Surrogate-model predictions

Crystal; Symmetry; System; Method; Remark; Result
zinc-blende GaAs; -; complex of lutetium replacing a gallium atom and molybdenum at a gallium site; ML-predicted HSE06; shallow levels aren't counted; transition level for 0/-1 relative to the VBM 1.18 eV
InGaZnO4; P2/m; B occupying one In site with Ga substituting for Zn as its nearest neighbour, an ordered alloy; ML-estimated HSE06; -; binding energy of the neutral pair 0.14 eV